strontium hexafluoroplumbate (R-3) by ML-r2SCAN meta-GGA -> sum of infrared (IR) band intensities 1609 km/mol
cobalt hydroxyarsenate (Pnnm) by ML-r2SCAN+U and HSE06 -> sum of infrared (IR) band intensities 4459 km/mol